Surrogate-model predictions

| compound | functional | remark | work of separation [J/m²] |
|---|---|---|---|
| δ-NbN(100) on top of TiRe(100) | ML-r2SCAN+rVV10 | - | 6.7 |
| CrO2(101) on top of InVO4(010) | ML-r2SCAN+rVV10 | this method failed a lab check: work of separation | 1.35 |
| SnF3(100) on top of TiCoSb(100) | ML-r2SCAN+rVV10 | - | 0.98 |
| Mo(100) on top of fcc Co(100) | ML-r2SCAN+rVV10 | - | 4.4 |
| K(110) on Al-ended Ti3AlC2(0001) (312 MAX structure) | ML-r2SCAN+rVV10 | this method has passed no lab check, and failed one on pairs that react | 0.85 |
| CuSe2(101) on top of LaGa2(10-12) | ML-r2SCAN+rVV10 | - | 2.5 |
| CuAu3(100) on top of YSe(100) | ML-r2SCAN+rVV10 | - | 2.14 |
| P63/mmc Nb2GaC(0001) on Fm-3m NaCl(100) | ML-r2SCAN+rVV10 | this method failed a lab check: work of separation | 0.42 |
| ZrTe(10-11) on top of Cu3Sn(100) | ML-r2SCAN+rVV10 | - | 2.03 |
| In(110) on top of NdOCl(001) | ML-r2SCAN+rVV10 | this method failed a lab check: work of separation | 0.24 |
| MgAl2C2(0001) on top of MgMoN2(0001) | ML-r2SCAN+rVV10 | - | 1.27 |
| P63/mmc Ti(10-10) on P63/mmc Hf(10-11) | ML-r2SCAN+rVV10 | - | 3.92 |
| Mo(110) on top of WN(10-12) | ML-r2SCAN+rVV10 | - | 5.2 |
| Cu(100) on top of ZrAl3(101) | ML-r2SCAN+rVV10 | - | 3.2 |
| Mg(0001) on top of InP(111)B | ML-r2SCAN+rVV10 | this method failed a lab check: work of separation | 1.34 |
| P63/mmc V2AlC(0001) on P63/mmc Mg(10-11) | ML-r2SCAN+rVV10 | - | 2.95 |
| Cd(0001) on top of MgAl2Se4(0001) | ML-r2SCAN+rVV10 | this method failed a lab check: work of separation | 0.29 |
| Fm-3m ScB12(100) on R-3m Ti5Al2C3(0001) | ML-r2SCAN+rVV10 | - | 5.05 |
| Sr(111)/Re-ended ReB2(0001) interface | ML-r2SCAN+rVV10 | this method has passed no lab check, and failed one on pairs that react | 2.03 |
| RbCl(110) on top of NaCl(110) | ML-r2SCAN+rVV10 | - | 0.29 |
| TiB2(10-11) on top of Hf(10-10) | ML-r2SCAN+rVV10 | - | 4.31 |
| W(110)/rutile-structured GeO2(110) interface | ML-r2SCAN+rVV10 | this method failed a lab check: a work of adhesion's change between two substrates | 2.13 |
| Pt(111)/BeAl2O4(101) interface | ML-r2SCAN+rVV10 | this method failed a lab check: a work of adhesion's change between two substrates | 1.43 |
| Na(110) on Sr-ended SrVO3(001) (cubic perovskite structure) | ML-r2SCAN+rVV10 | this method has passed no lab check, and failed one on pairs that react | 0.46 |